Note: every value here is a machine-learned estimate of the named method's result; none was calculated or measured. Some random noise has been added.

Evaluating the neutral-state binding energy for the first-neighbour pair formed by the Cl_Ge substitutional defect and the Be-on-Ge substitution in germanium with ML-predicted HSE06 gives about 1.7 eV.
Evaluating the work of separation after relaxation for TiN(001) in contact with Ni2B(101) (CuAl2 structure) across an interface containing Si impurities at 8.8e14 cm⁻² (remark: not checked against measurements) with ML-predicted r2SCAN gives 0.5 J/m2.
Estimated segregation energy for the N-on-Si substitution at the boundary between Si(001) and a film of V2H (relaxed from COD 2300580) (remark: an idealized interface) (ML-predicted r2SCAN): about -2.6 eV.
Result for the Mn_i defect located at the Si(001)/HfIr3 boundary (remark: an idealized interface), ML-predicted r2SCAN level, bulk-to-interface segregation energy: -3.35 eV.
For the first-neighbour pair formed by the Cr-on-Si substitution and a single Ca atom replacing Ge in SiGe (remark: all defects neutral), the binding energy expected from ML-predicted HSE06 is 2.0 eV.
For the interfacial segregation energy (energy at the preferred interface site, taking the semiconductor interior as zero) of the Zr5Te4/Si(001) heterointerface hosting Mg at a site normally held by Si (remark: an idealized interface), ML-predicted r2SCAN yields -2.70 eV.
In ML-predicted HSE06, the binding energy (separated minus paired, all defects neutral) associated with Ga2O3 with substitutional C on the Ga site sitting right next to Sb substituting for O is about 1.8 eV.
Evaluating the defect-defect binding energy for the B_Ti substitutional defect directly beside one vanadium atom in an interstitial position in rutile TiO2 (remark: all defects neutral) with ML-predicted HSE06 gives 4.7 eV.
The ML-predicted r2SCAN data give the work of separation for CuAl2-type W2B(101) coated with Au(001), with 11.1 atoms of Zr per square nanometre at the boundary (remark: not checked against measurements) as 3.3 J/m².
The ML-predicted r2SCAN value of the segregation energy (final minus initial energy as the dopant leaves the semiconductor interior for the best interface site) for an extra Cl atom between lattice sites at the interface of Si(110) with an overlayer of Rh2Si (remark: an idealized interface) is -3.5 eV.
With exchange and correlation described by ML-predicted r2SCAN, the relaxed adhesion energy (work per area to split the interface, minimized over which surface keeps the impurity) for a layer of In(101) on a substrate of Al-ended 211 MAX-type Ta2AlC(0001) with 0.60 ML of N sandwiched between them (remark: not checked against measurements) is about 0.75 J/m2.
The value we adopt for the ML-predicted HSE06 defect binding energy (pair and separate parts all uncharged, positive means bound) of one F atom in place of a host O atom in the first coordination shell of substitutional Au on the Hf site in monoclinic HfO2 is 4.67 eV.
ML-predicted r2SCAN interfacial work of separation for thortveitite-type Y2Si2O7(110) coated with Pt(001), with 7.6e14 atoms/cm² of H at the boundary (remark: not checked against measurements): 0.4 J/m2.
